Predictions of a model fitted to DFT for real and hypothetical materials (not simulated directly):

According to ML-r²SCAN, K2TeO3 (C2/m) has an estimated slope of the minimum direct gap vs. ln(V/V0) of 0.70 eV.
At the ML-r²SCAN level, Na14Cd2S9 (P-3) shows an estimated slope of the minimum direct gap vs. ln(V/V0) of -1.87 eV.
According to ML-r²SCAN, CsZr2(SbO4)3 (R-3c) has an estimated slope of the minimum direct gap vs. ln(V/V0) of -9.41 eV.
At the ML-r²SCAN level, AgYbO4 (I4/mcm) shows an estimated slope of the minimum direct gap vs. ln(V/V0) of -0.86 eV.
At the ML-r²SCAN level, Cu3In2(PO4)4 (P21/c) shows an estimated slope of the minimum direct gap vs. ln(V/V0) of -0.14 eV.
According to ML-r2SCAN+rVV10, La2CaSe4 (C2/m) has an estimated slope of the minimum direct gap vs. ln(V/V0) of 2.05 eV.
According to ML-r²SCAN, Pb3Cd3(BO3)4 (P63/m) has an estimated slope of the minimum direct gap vs. ln(V/V0) of 0.62 eV.
According to ML-r2SCAN+rVV10, C17H21NO (P-1) has an estimated slope of the minimum direct gap vs. ln(V/V0) of 0.77 eV.
According to ML-r²SCAN, RbHSO4 (P21/c) has an estimated slope of the minimum direct gap vs. ln(V/V0) of -4.00 eV.
At the ML-r2SCAN+U level, Mg3CoFeO6 (C2/c) shows an estimated slope of the minimum direct gap vs. ln(V/V0) of 0.84 eV.
According to ML-r²SCAN, Ba2ScO3F (P4/nmm) has an estimated slope of the minimum direct gap vs. ln(V/V0) of 0.11 eV.
According to ML-r2SCAN+U, orthorhombic Al2Mo3O12 has an estimated slope of the minimum direct gap vs. ln(V/V0) of -1.07 eV.
According to ML-r2SCAN+U, Ca3Ni2O4 (P21/m) has an estimated slope of the minimum direct gap vs. ln(V/V0) of 0.12 eV.
At the ML-r2SCAN+U level, Ir2TcP3O12 (P63/m) shows an estimated slope of the minimum direct gap vs. ln(V/V0) of -1.29 eV.
According to ML-r2SCAN+rVV10, Ba5Ga4Te4Se7 (Imm2) has an estimated slope of the minimum direct gap vs. ln(V/V0) of -0.08 eV.
According to ML-r2SCAN+U, RbAlTi3O8 (P-6) has an estimated slope of the minimum direct gap vs. ln(V/V0) of -2.04 eV.
At the ML-r2SCAN+rVV10 level, Ba2Se3 (C2/c) shows an estimated slope of the minimum direct gap vs. ln(V/V0) of 0.49 eV.
According to ML-r2SCAN+rVV10, In2ThCl6 (P21/c) has an estimated slope of the minimum direct gap vs. ln(V/V0) of 2.18 eV.
According to ML-r²SCAN, RbBa2BiO5 (Immm) has an estimated slope of the minimum direct gap vs. ln(V/V0) of -3.86 eV.
At the ML-r²SCAN level, ScAlTeO6 (P-31c) shows an estimated slope of the minimum direct gap vs. ln(V/V0) of -4.99 eV.
At the ML-r²SCAN level, GaZrO3 (P-31m) shows an estimated slope of the minimum direct gap vs. ln(V/V0) of -3.89 eV.
According to ML-r²SCAN, SrTb2O4 (Pnma) (remark: 4f levels left out) has an estimated slope of the minimum direct gap vs. ln(V/V0) of 0.81 eV.
According to ML-r²SCAN, La2Hf2O5Se2 (I4/mmm) has an estimated slope of the minimum direct gap vs. ln(V/V0) of 1.65 eV.
At the ML-r²SCAN level, RbDyTe2 (R-3m) (remark: 4f levels left out) shows an estimated slope of the minimum direct gap vs. ln(V/V0) of 1.52 eV.
According to ML-r²SCAN, K3Sb4O10(GdO3) (P-1) has an estimated slope of the minimum direct gap vs. ln(V/V0) of -4.27 eV.
At the ML-r2SCAN+rVV10 level, CoSbF4 (P21/c) shows an estimated slope of the minimum direct gap vs. ln(V/V0) of 0.83 eV.
At the ML-r²SCAN level, BaBeMnS3 (Cmcm) shows an estimated slope of the minimum direct gap vs. ln(V/V0) of 2.61 eV.
At the ML-r²SCAN level, Bi2HgO4 (C2/m) shows an estimated slope of the minimum direct gap vs. ln(V/V0) of 1.66 eV.
At the ML-r²SCAN level, Ba2Pd(PO4)2 (C2/m) shows an estimated slope of the minimum direct gap vs. ln(V/V0) of -1.49 eV.
At the ML-r²SCAN level, double perovskite Ca3OsO6 shows an estimated slope of the minimum direct gap vs. ln(V/V0) of 0.28 eV.
According to ML-r2SCAN+U, Nb7V8AsO32 (P1) has an estimated slope of the minimum direct gap vs. ln(V/V0) of 1.73 eV.
According to ML-r²SCAN, Ra2Pa2O7 (Imma) has an estimated slope of the minimum direct gap vs. ln(V/V0) of -0.32 eV.